# Predictions of a model fitted to DFT for materials that may not exist (not calculations)

Calculations on the In0.1875Ga0.8125As0.25Sb0.75/InSb0.375P0.625 heterojunction on a (001) InAs substrate with ML-HSE06 with spin–orbit coupling (remark: this method failed a lab check) yield a hole barrier from the first layer into the second of 0.30 eV.
With ML-DFT-HSE06, we obtain for amorphous Ta78Mg22 oxynitride with 24% N (remark: a learned potential made the glass) an estimated gap with tail states of 3.51 eV.
Calculations on Si2Ag12SnS12 (space group Cm) with ML-DFT-r2SCAN yield a formation energy of -0.33 eV per atom.
With ML-r2SCAN+rVV10 with HSE06 band edges, we obtain for Sr3As4(110) [Fdd2] grown on InGaO3(11-20) [P63/mmc], fit 2 a valence offset (film less substrate) of 2.83 eV.
Calculations on SnWO4(010) [Pnna] grown on SiC2N4(111) [Pn-3m] with ML-r2SCAN+rVV10 with HSE06 band edges yield a valence offset (film less substrate) of 1.01 eV.
With ML-DFT-HSE06, we obtain for amorphous Sb57La35Ti8 oxide (remark: a learned potential made the glass) an estimated gap with tail states of 4.16 eV.
With ML-DFT-r2SCAN, we obtain for monoclinic Ta4CaSr2BaS14 (space group C2/m) a mean linear thermal expansion at 300 K of 14.7 ppm/K.
With ML-DFT-r2SCAN, we obtain for GaSb(001) covered by TiZn2 an interface energy of 0.75 J/m².
Calculations on Al3Au on top of amorphous HfO2, interfacial oxygen 2 nm⁻² with ML-DFT-r2SCAN (remark: a learned potential made the glass) yield a unrelaxed work of separation of 2.71 J/m².
With ML-r2SCAN+rVV10, we obtain for trigonal SnSb5 (space group P-3m1) a bulk modulus of 42.5 GPa.
With ML-r2SCAN+rVV10 with HSE06 band edges, we obtain for Dy incorporated on the Sn sublattice in tetragonal BeCdSn2As4 (space group No. 82) (remark: further charges may be stable; 4f levels left out) a transition level above valence band (+1/0) of 0.01 eV.
Calculations on H5C9N (space group R3m) with ML-r2SCAN+rVV10 yield a mean electron effective mass of 2.66 electron masses.
With ML-DFT-r2SCAN, we obtain for Ca3Sc2Be3N6 (space group R-3) a mean electron effective mass of 0.88 electron masses.
Calculations on BaY3In4Pt12 (space group I-4m2) with ML-DFT-r2SCAN yield an estimated band gap of 0.00 eV.
With ML-r2SCAN+rVV10, we obtain for tetragonal CuRaSe (space group I41/a) a hole mass of 1.13 m_e.
With ML-r2SCAN+rVV10 with HSE06 band edges, we obtain for the Ga(010)–ML WSi2N4 interface (remark: this method failed a lab check) an electron barrier of 1.43 eV.